Predictions of a model fitted to DFT for materials that may not exist (not first-principles results).

Crystal, Symmetry, Case, Theory, Remark, Result
CdS(000-1)/Ti5Si3 interface, -, -, ML-r2SCAN meta-GGA, -, interface energy E_int -0.43 J/m²
monoclinic Ta3PGe5, C2, -, ML-r2SCAN meta-GGA, -, bulk modulus B 171 GPa
tetragonal ordered MgGe0.5Si0.5P2, I-4, "one silicon and one germanium atom with their lattice sites swapped, charge: 0", ML-r2SCAN meta-GGA, -, site-exchange energy for two neighboring atoms 0.05 eV
Mo(110) on litharge-type PbO(001), -, -, ML-r2SCAN+rVV10, this method failed a lab check, interface separation energy 1.04 J/m²
C13H24N2O, P2/c, -, ML-r2SCAN+rVV10, -, m_e* 4.3 mₑ
"amorphous Al2O3–SiO2–Sc2O3 (44 mol% Al2O3, 40 mol% SiO2, 16 mol% Sc2O3)", -, -, ML-r2SCAN+rVV10, a learned potential made the glass, mass density 3.05 g/cc
monoclinic Ti4La3KO12, Pm, -, ML-r2SCAN+U, -, shear modulus 85 GPa
orthorhombic CoFeHf(103) surface, Imma, -, ML-r2SCAN meta-GGA, -, E_vac − E_F 4.03 eV
hexagonal magnesium diboride, P6/mmm, "one boron and one magnesium atom with their lattice sites swapped, charge: 0", ML-r2SCAN meta-GGA, -, site-exchange energy for two neighboring atoms 6.02 eV
hexagonal BaLi4(10-10) surface, P63/mmc, -, ML-RPBE, -, E_ad of H using RPBE -0.49 eV
a-ZrO2 covered by LuTa, -, -, ML-r2SCAN meta-GGA, a learned potential made the glass, rigid work of separation 4.28 J/m²
monoclinic V4CaO8, Cm, -, ML-r2SCAN meta-GGA, -, E_f -2.74 eV per atom
TiNbVZn, Cm, -, ML-r2SCAN meta-GGA, -, Drude plasma frequency 2.68 eV
single-layer antimonene supported on Ru(11-20), -, -, ML-r2SCAN+rVV10 with HSE06 band edges, this method failed a lab check, n-type Schottky barrier height 1.01 eV
F-43m AlSb(110)/R-3 CaSnO3(0001), -, -, ML-r2SCAN+rVV10, this method failed a lab check, work of separation per unit area 0.36 J/m²
cubic MgCu3, Pm-3m, -, ML-revTPSS, -, E_f -0.05 eV per atom